Rough figures, taken from calculations and perturbed at random

| formula | case | functional | binding energy (positive if they attract) (Sc_Hf(0) + Sc_Hf(0) → Sc_Hf–Sc_Hf(0)) [eV] |
|---|---|---|---|
| polar orthorhombic HfO2 | Sc on Hf's site next to Sc on Hf's site | approximate HSE06 | 0.63 |